Surrogate-model predictions

{"compound": "bulk 2H-MoS2", "system": "single Ga atom replacing S and the Lu_Mo substitutional defect side by side", "method": "estimated HSE06", "remark": "shallow levels aren't counted", "0/-1 thermodynamic level (from VBM) [eV]": 0.87}
{"compound": "rutile GeO2", "system": "Br on O's site next to a vacancy of O", "method": "estimated HSE06", "remark": "shallow levels aren't counted", "+3/+1 charge-state transition energy above the VBM [eV]": 2.17}
{"compound": "4H-SiC", "space_group": "P63mc", "system": "Ge on Si's site next to Sc on C's site", "method": "ML-HSE06", "remark": "shallow levels aren't counted", "ε(+1/0) − E_V [eV]": 1.19}
{"compound": "C", "space_group": "Fd-3m", "system": "extra, interstitial O atom beside Al at a C site", "method": "ML-estimated HSE06", "remark": "shallow levels aren't counted", "+1/0 ionization level above the VBM [eV]": 1.25}
{"compound": "beta-Ga2O3", "space_group": "C2/m", "system": "nearest-neighbour pair of Zn at a site normally held by Ga and substitutional La on the Ga site", "method": "ML-HSE06", "remark": "shallow levels aren't counted", "0/-1 ionization level above the VBM [eV]": 1.19}
{"compound": "wurtzite AlN", "system": "V_N defect next to Br occupying one N site", "method": "surrogate HSE06", "remark": "shallow levels aren't counted", "thermodynamic +5/+3 level above the valence band [eV]": 0.21}
{"compound": "m-HfO2", "system": "F_O-Se_O complex", "method": "estimated HSE06", "remark": "shallow levels aren't counted", "transition level above valence band (+7/+5) [eV]": 0.54}
{"compound": "crystalline InGaZnO4, with Ga and Zn ordered in rows", "system": "Ag on In's site next to Ba on In's site", "method": "estimated HSE06", "remark": "shallow levels aren't counted", "transition level above valence band (-1/-2) [eV]": 1.28}